Estimates, from a fitted model

# ML-estimated lattice part of the thermal conductivity [W/(m K)]; ML-estimated formation enthalpy [eV atom⁻¹]
YbIr2Bi2, 2.7 -0.42
Dy0.97Nd0.03Ni0.74Bi1.76, 1.7 -0.62
NaSrAlS3, 1.8 -1.80
RbB3, 11 -0.06
SnAs2 (Pa-3, no. 205), 3.5 -0.08
La0.89Os0.06Fe3.94Sb12.02, 1.5 -0.22
La4Eu0.92Sb7.224P4.816, 1.4 -0.94
CaCd2Bi2 (P-3m1, no. 164), 1.1 -0.39